Q: What does ML-r2SCAN meta-GGA give for LiNi in P6_3/mmc?
A: The plasma frequency is 5.48 eV.

Task: estimate the ML-r2SCAN+rVV10 result for R-3m Sb2Te2Se(0001) on F-43m GaAs(100), fit 4 (remark: this method failed a lab check).
Answer: work of separation 0.36 J/m²

Q: What does ML-r2SCAN+rVV10 give for a film of Co(0001) on α-cristobalite-type SiO2(111) (remark: this method failed a lab check)?
A: The work of separation is 0.83 J/m².

Q: What does ML-HSE06 hybrid DFT give for the point defect Sr_K in K2AgSb in Cmcm (remark: further charges may be stable)?
A: The transition level above valence band (+1/0) is 1.66 eV.

Task: estimate the ML-r2SCAN meta-GGA result for the interface between WBe3 and amorphous HfO2 (remark: a learned potential made the glass; this method failed a lab check).
Answer: effective work function 3.71 eV

Q: What does ML-r2SCAN+rVV10 with HSE06 band edges give for Al(100) deposited on PbF2(111) (remark: this method failed a lab check)?
A: The electron barrier is 1.46 eV.

Task: estimate the ML-r2SCAN meta-GGA result for ErPdTl(30-32) in P-62m.
Answer: work function 3.77 eV

Q: What does ML-r2SCAN meta-GGA give for Ba3MgAl2Ag4Au6 in R-3m?
A: The formation energy is -0.49 eV per atom.

Q: What does ML-DFT (PBEsol) give for Sc3TiNi8 in R3m?
A: The resistivity at 300 K is 39.0 μΩ cm.

Task: estimate the ML-r2SCAN+U result for LiMgScF6 in P1.
Answer: mean electron effective mass 22.7 electron masses

Task: estimate the ML-r2SCAN+rVV10 result for LiGa3As2Se2 in P-4m2.
Answer: bulk modulus 56 GPa

Task: estimate the ML-r2SCAN+rVV10 result for IBr in P21/c.
Answer: predicted band gap 1.66 eV